Neither calculated nor measured, every value below is a machine-learned model's estimate of what the named method would find. Some random noise has been added.

At the ML-predicted HSE06 level, the association energy (energy released on pairing, with all species neutral) for an extra Pt atom between lattice sites adjacent to Mn at an interstitial site in cuprite Cu2O is 2.85 eV.
The ML-predicted HSE06 value of the defect-defect binding energy for a single O interstitial and the F interstitial on neighbouring sites in TiO2 (I41/amd) (remark: all defects neutral) is about 0.5 eV.
ML-predicted HSE06 predicts the neutral-pair binding energy for B on the Sn sublattice as a nearest neighbour of one F atom in place of a host O atom in rutile SnO2 to be 3.17 eV.
ML-predicted r2SCAN segregation energy per atom (most stable interface position minus a position inside the semiconductor) for interstitial Fe where NbNi3 meets Si(111) (remark: an idealized interface): -1.8 eV.
ML-predicted HSE06 total binding energy (fully separated minus clustered, neutral charge states throughout) for a dopant-vacancy complex of composition SbGaV in silicon: 3.5 eV.
For Ni(111) on Pt-ended PtCoO2(0001) (delafossite structure) with Cr at a dose of 1.0e15 cm^-2 where the two meet (remark: this method has passed no lab check, and failed one on pairs that react), the relaxed work of adhesion expected from ML-predicted r2SCAN+rVV10 is 4.9 J/m2.
The table lists the ML-predicted HSE06 defect-pair binding energy (all species neutral, positive for attraction) for the Co_Si substitutional defect and Au at an interstitial site side by side in silicon as 1.73 eV.
The ML-predicted HSE06 result for the neutral-pair binding energy of one S atom in place of a host As atom as a nearest neighbour of Cl on the As sublattice in InGaAs2 is 0.5 eV.
